Machine-learning estimates, not calculations

- cubic LaPb3 (110) on top of pyrite-type PdAs2 (110): surrogate r2SCAN+rVV10 work of separation 1.8 J/m²
- body-centered cubic W (110) on top of δ-TaNi3 (100): surrogate r2SCAN+rVV10 work of separation 5.3 J/m²
- Pnma Ni2Si(001) on Pm-3m CsCl(110): surrogate r2SCAN+rVV10 (remark: this method failed a lab check: work of separation) work of separation 0.6 J/m²
- hexagonal WN (0001) on top of tetragonal Sn (110): surrogate r2SCAN+rVV10 work of separation 3.4 J/m²
- monoclinic HfTe3 (001) on top of cubic ScSe (100): surrogate r2SCAN+rVV10 work of separation 1.1 J/m²
- cubic CaO (100) on top of orthorhombic CdP2 (100): surrogate r2SCAN+rVV10 work of separation 0.6 J/m²
- I4/mcm Ta2Ni(110) on Ibam SiSe2(010): surrogate r2SCAN+rVV10 (remark: this method failed a lab check: work of separation) work of separation 2.6 J/m²
- Cmcm NiB(111) on P63/mmc PtSn(10-11): surrogate r2SCAN+rVV10 work of separation 2.4 J/m²
- Cmce BaB2Se6(001) on F-43m ZnS(110): surrogate r2SCAN+rVV10 work of separation 0.3 J/m²
- I4/mmm Y2BiO2(101) on I41md NbAs(001): surrogate r2SCAN+rVV10 work of separation 2.2 J/m²
- Rh (001)–YB2 (10−11) interface: surrogate r2SCAN+rVV10 (remark: this method has passed no lab check, and failed one on pairs that react) work of separation 4.4 J/m²
- Mn5Si3-type Ti5Si3 (0001) on top of hexagonal ZnS (0001)A: surrogate r2SCAN+rVV10 (remark: this method failed a lab check: work of separation) work of separation 2.5 J/m²
- body-centered cubic Ta (111) on top of rhombohedral In6WO12 (0001): surrogate r2SCAN+rVV10 (remark: this method failed a lab check: work of separation) work of separation 3.1 J/m²
- orthorhombic SrCO3 (001) on top of cubic Rb2Te (111): surrogate r2SCAN+rVV10 work of separation 0.6 J/m²
- Im-3m Nb(100) on P63/mmc WS2(0001): surrogate r2SCAN+rVV10 (remark: this method failed a lab check: work of separation) work of separation 1.8 J/m²
- tetragonal AgAlSe2 (110) on top of tetragonal AgInS2 (110): surrogate r2SCAN+rVV10 work of separation 1 J/m²
- rutile-type IrO2 (100) on top of hexagonal YCu5 (11-21): surrogate r2SCAN+rVV10 work of separation 3.4 J/m²
- cubic TbHg (111) on top of cubic LaZn (100): surrogate r2SCAN+rVV10 work of separation 2.2 J/m²
- cubic ScAs (100) on top of face-centered cubic Al (100): surrogate r2SCAN+rVV10 work of separation 1.3 J/m²
- orthorhombic CsCuO (110) on top of cubic Tl2PtCl6 (111): surrogate r2SCAN+rVV10 work of separation 0.5 J/m²
- β-DyH2 (111) on top of body-centered cubic Ra (100): surrogate r2SCAN+rVV10 work of separation 0.7 J/m²
- Cmcm YGe3(010) on Fm-3m NbN(100): surrogate r2SCAN+rVV10 work of separation 2 J/m²
- trigonal IrGe4 (0001) on top of tetragonal MoSi2 (001): surrogate r2SCAN+rVV10 work of separation 2.6 J/m²
- cubic ScPd3 (100) on top of orthorhombic BiInO3 (100): surrogate r2SCAN+rVV10 (remark: this method failed a lab check: work of separation) work of separation 2.4 J/m²
- tetragonal MoO2 (101) on top of rhombohedral CaMgC2O6 (10-11): surrogate r2SCAN+rVV10 (remark: this method failed a lab check: work of separation) work of separation 1.1 J/m²
- monoclinic Bi2O3 (10-1) on top of monoclinic As2Te3 (001): surrogate r2SCAN+rVV10 work of separation 0.3 J/m²
- cubic LuRh2 (110) on top of rhombohedral SbI3 (01-12): surrogate r2SCAN+rVV10 (remark: this method failed a lab check: work of separation) work of separation 2 J/m²
- Pm-3m TbMg(111) on P42/mnm TiO2(101): surrogate r2SCAN+rVV10 (remark: this method failed a lab check: work of separation) work of separation 3 J/m²
- I41/a SrZnF4(001) on I-4 Cu2ZnSnS4(001): surrogate r2SCAN+rVV10 work of separation 0.8 J/m²
- Pt3Sn(111) on BaF2(111) (fluorite structure): surrogate r2SCAN+rVV10 (remark: this method failed a lab check: a work of adhesion's change between two substrates) work of separation 0.5 J/m²
- Pd (001)–TaN-terminated ε-TaN-structured TaN (11−21) interface: surrogate r2SCAN+rVV10 (remark: this method has passed no lab check, and failed one on pairs that react) work of separation 3.8 J/m²
- body-centered cubic Mo (110) on top of cubic ScNiSb (110): surrogate r2SCAN+rVV10 (remark: this method failed a lab check: work of separation) work of separation 3.6 J/m²